Properties predicted by machine learning for materials that may not exist.

ML-r2SCAN+rVV10 gives KYCdBr6 (P-31c) a mean electron effective mass of 0.81 electron masses. ML-r2SCAN+rVV10 predicts that Fr2Cs2H14C19SO (P-1) has a mean electron effective mass of 2.03 electron masses. ML-r2SCAN gives Cs2H2As2O7 (C2/c) a mean electron effective mass of 0.53 electron masses. ML-r2SCAN+rVV10 predicts that Nb6Al3Co6BiSb2 (I-42d) has a mean electron effective mass of 0.76 electron masses.